To the reader: each result here is what a machine-learned model estimates the named functional would give, not a calculation or measurement. Some random noise has been added.

For the a-Sc₀.₉Si₀.₁O₁.₅₅/Ge(100) interface with an interstitial F atom (remark: an idealized interface; a learned potential made the glass), the interfacial segregation energy (energy at the preferred interface site, taking the semiconductor interior as zero) expected from ML-r2SCAN is about -1.2 eV.
System: the P_Si substitutional defect at the SiGe(110) face beneath a layer of SrSi (remark: an idealized interface); functional: ML-r2SCAN; dopant segregation energy (best interface site relative to the semiconductor interior, negative if the interface is preferred): -1.6 eV.
With ML-r2SCAN, the segregation energy (energy change on moving the dopant from inside the semiconductor to its most stable interface site) for C on a host lattice site at the plane of contact between Yb and Si(100) (remark: an idealized interface) is 0.5 eV.
Based on ML-r2SCAN, the interface segregation energy (referenced to the dopant inside the semiconductor, negative if the best interface site attracts it) for the Al interstitial at the buried interface of PtGe₂-covered Si(100) (remark: an idealized interface) is estimated at -3.3 eV.
Q: What is the ML-r2SCAN interface segregation energy for the Sc_i defect at an interface site in the Er/Si(100) stack (remark: an idealized interface)? A: -1.0 eV.
For one Mn atom in an interstitial position in the interfacial region of CaAl₂/Si(100) (remark: an idealized interface), the interfacial segregation energy expected from ML-r2SCAN is -1.6 eV.
